ML estimates for possibly hypothetical materials (not simulated directly)

At the ML model of an optimally tuned hybrid with spin-orbit coupling level, trigonal Ga$_{7}$S$_{4}$Se$_{2}$Te$_{3}$ (P$\bar{3}$, no. 147) shows a predicted VBM–CBM gap of 2.15 eV.
At the ML-G0W0 with spin-orbit coupling level, K2RbMg3Sb3 (Pm-3) shows a predicted VBM–CBM gap of 1.90 eV.